Machine-learning estimates, not calculations

| formula | functional | remark | result |
|---|---|---|---|
| tantalum (111) deposited on cesium fluoride (100) | ML-estimated r2SCAN+rVV10 | this method failed a lab check: work of separation | work of separation (WoS) 1 J/m2 |
| copper disulfide (100) deposited on iron(II,III) oxide (100) | ML-estimated r2SCAN+rVV10 | - | work of separation (WoS) 1.7 J/m2 |
| chromium tetraboride (101) deposited on Ba₃GeO (010) | ML-estimated r2SCAN+rVV10 | this method failed a lab check: work of separation | work of separation (WoS) 1.1 J/m2 |
| holmium monosulfide (100) deposited on cesium peroxide (011) | ML-estimated r2SCAN+rVV10 | this method failed a lab check: work of separation | work of separation (WoS) 0.5 J/m2 |
| chromium tetraboride (100) deposited on tantalum arsenide (103) | ML-estimated r2SCAN+rVV10 | - | work of separation (WoS) 3.3 J/m2 |
| cubic tantalum nitride (100) deposited on rhodium silicide (100) | ML-estimated r2SCAN+rVV10 | - | work of separation (WoS) 2.4 J/m2 |
| P63/mmc NiSb(0001) on Cmcm CaAg(001) | ML-estimated r2SCAN+rVV10 | - | work of separation (WoS) 2.4 J/m2 |
| Ba₃SnO (100) deposited on Zr₅Ge₃ (101̄0) | ML-estimated r2SCAN+rVV10 | - | work of separation (WoS) 1.8 J/m2 |
| tin (110) deposited on yttrium phosphate (100) | ML-estimated r2SCAN+rVV10 | this method failed a lab check: work of separation | work of separation (WoS) 0.5 J/m2 |
| AgMg (110)–iridium oxide (110) interface | ML-estimated r2SCAN+rVV10 | this method has passed no lab check, and failed one on pairs that react | interfacial cleavage energy 3.1 J/m2 |
| rhenium (101̄0) deposited on HfW₂ (110) | ML-estimated r2SCAN+rVV10 | - | work of separation (WoS) 5.5 J/m2 |
| lithium (100) deposited on ErMg (100) | ML-estimated r2SCAN+rVV10 | - | work of separation (WoS) 1.4 J/m2 |
| P63/mmc Ru(0001) on Fm-3m HfB12(111) | ML-estimated r2SCAN+rVV10 | - | work of separation (WoS) 5.9 J/m2 |
| lanthanum antimonide (100) deposited on AlGaN₂ (010) [wurtzite (10-10)] | ML-estimated r2SCAN+rVV10 | this method failed a lab check: work of separation | work of separation (WoS) 1.2 J/m2 |
| nickel monoaluminide (110) deposited on Nb₃Al₂C (110) | ML-estimated r2SCAN+rVV10 | - | work of separation (WoS) 3.2 J/m2 |
| Sr₂Nb₅O₉ (001) deposited on zirconium silicate (110) | ML-estimated r2SCAN+rVV10 | this method failed a lab check: work of separation | work of separation (WoS) 1.2 J/m2 |